Machine-learning estimates, not calculations

Calculations on the Ti4O5(100)/CaO2(001) interface with surrogate r²SCAN+rVV10 (remark: this method failed a lab check: work of separation) yield a work of separation W_sep of 5.08 J/m2.
Calculations on the NbIr3(110)/CuAlSe2(110) interface with surrogate r²SCAN+rVV10 (remark: this method failed a lab check: work of separation) yield a work of separation W_sep of 2.74 J/m2.